Surrogate-model predictions

With ML-estimated r2SCAN+rVV10, we obtain for niobium (110)/zircon-type zirconium silicate (100) (remark: this method failed a lab check: a work of adhesion's change between two substrates) a work of separation of 1.63 J m⁻².